Estimated by a model fitted to DFT

monoclinic HfO2, vacancy–phosphorus complex (Vac_O–P_O)
functional: ML-DFT-HSE06
remark: shallow levels aren't counted
transition level above valence band (+3/+1): 2.04 eV

low quartz (SiO2), vacancy–arsenic complex (Vac_Si–As_O)
functional: ML-predicted DFT-HSE06
binding energy (positive if they attract) (As_O(+1) + v_Si(0) → As_O–v_Si(+1)): 8.79 eV

baddeleyite (ZrO2), tantalum–phosphorus complex (Ta_Zr–P_O)
functional: ML-predicted DFT-HSE06
remark: shallow levels aren't counted
transition level above valence band (+8/+6): 1.24 eV

cubic Sc2O3 (Ia-3), cobalt–niobium complex (Co_i–Nb_Sc)
functional: ML-predicted DFT-HSE06
binding energy (positive if they attract) (Nb_Sc(+2) + Co_i(+1) → Nb_Sc–Co_i(+3)): -0.27 eV

β-Si3N4 (P63/m), strontium–strontium complex (Sr_Si–Sr_Si)
functional: ML-estimated DFT-HSE06
remark: shallow levels aren't counted
transition level above valence band (-3/-4): 3.43 eV

wurtzite ZnO, carbon interstitial migration, -2 charge state
functional: ML-DFT-HSE06
migration barrier: 1.61 eV

β-Ga2O3, tellurium–vacancy pair moving on the oxygen sublattice, +2 charge state
functional: ML-DFT-r2SCAN
migration barrier: 2.57 eV

cubic CeO2, lanthanum–carbon complex (La_Ce–C_O)
functional: ML-DFT-HSE06
binding energy (positive if they attract) (C_O(+6) + La_Ce(-1) → C_O–La_Ce(+5)): 1.27 eV

rutile GeO2, indium interstitial migration, +1 charge state
functional: ML-DFT-r2SCAN
migration barrier: 0.62 eV

zinc-blende SiGe (F-43m), Hf on Si's site next to In on Ge's site, an ordered alloy
functional: estimated DFT-HSE06
binding energy (positive if they attract) (between neutral defects): 0.16 eV

sinoite (Si2N2O), beryllium–beryllium complex (Be_Si–Be_Si)
functional: ML-estimated DFT-HSE06
remark: shallow levels aren't counted
transition level above valence band (-1/-2): 2.07 eV

ordered Hf0.5Zr0.5O2 (Pc), iron–cobalt complex (Fe_i–Co_i), ordered alloy phase
functional: ML-estimated DFT-HSE06
remark: shallow levels aren't counted
transition level above valence band (+2/+1): 3.37 eV

bulk 2H-WS2, palladium interstitial migration, +2 charge state
functional: ML-DFT-HSE06
migration barrier: 1.04 eV

hexagonal La2O3, selenium–gallium complex (Se_O–Ga_La)
functional: surrogate DFT-HSE06
remark: shallow levels aren't counted
transition level above valence band (0/-2): 4.45 eV

tetragonal TiSrO3, lithium–tungsten complex (Li_i–W_Sr)
functional: ML-estimated DFT-HSE06
binding energy (positive if they attract) (Fermi level at mid-gap): 0.23 eV

Cu2O (Pn-3m), C on O's site next to F on O's site
functional: estimated DFT-HSE06
remark: shallow levels aren't counted
transition level above valence band (0/-1): 1.12 eV